# Predictions of a model fitted to DFT for materials that may not exist (not calculations)

K2SiTe2Se (P-1) / ML-r²SCAN+SOC / Eg (r2SCAN+SOC) 1.87 eV